Neither calculated nor measured, every value below is a machine-learned model's estimate of what the named method would find. Some random noise has been added.

For a Co–Li defect pair (Co_Si–Li_Si) in zincblende Si₀.₅Ge₀.₅ (F4̄3m, cubic, atomically ordered alloy), the binding energy for neutral pair from neutral constituents (positive means attraction) at the estimated HSE06 level of theory is about 0.4 eV.
Result for a film of Pb (001) on WSi₂ (110) with Cl at an areal density of 11.3 nm^-2 at the interface (remark: not checked against measurements), estimated r2SCAN level, relaxed work of separation (cost per unit area of detaching the film, with the impurity on the more favourable face): 0.8 J/m2.
System: Al on Ga's site next to Co on Ga's site in β-Ga2O3 (C2/m); functional: estimated HSE06; Eb (positive if bound) for neutral defects: about 0.71 eV.
We report the estimated r2SCAN relaxed work of adhesion for a layer of Pt (001) on a substrate of corundum-structured In₂O₃ (0001) with Al at an areal density of 3.2 nm^-2 sandwiched between them (remark: not checked against measurements) as about 2.53 J/m2.
